These calculated values have been blurred a little, so none is exact

formula	space group	case	functional	remark	result
rock-salt MgO	-	Sc_Mg-Hᵢ	approximate hybrid DFT (HSE06)	at or just beyond a band edge in HSE06	(0/-) level's depth below the conduction band minimum -0.7 eV
cubic Sc₂O₃	#206	F_O-Hᵢ	approximate hybrid DFT (HSE06)	-	(2+/0) level's depth below the conduction band minimum 2.34 eV
HfZrO4	Pc	Ga on Hf's site next to Ta on Hf's site, an ordered alloy	approximate hybrid DFT (HSE06)	the host may rearrange around Ga_Hf–Ta_Hf(+2)	(2+/+) level's depth below the conduction band minimum 4.79 eV
hexagonal La₂O₃	-	N_O-Si_La	approximate hybrid DFT (HSE06)	N_O–Si_La(+5) may not be converged	(5+/3+) level's depth below the conduction band minimum 3.94 eV
zinc-blende GaAs	F-43m	vacancy of As next to interstitial H	approximate hybrid DFT (HSE06)	v_As–H_i(-2) can rearrange into a lower defect; v_As–H_i can rearrange into a lower defect	(0/2-) level's depth below the conduction band minimum 0.06 eV